Machine-learning estimates for real and hypothetical materials (not simulated directly):

compound, space group, case, theory, surface energy σ [J/m2]
K₂GdMg₂ZrGa₂F₁₉, "P1̄, No. 2", (010) face, ML-r²SCAN, 0.42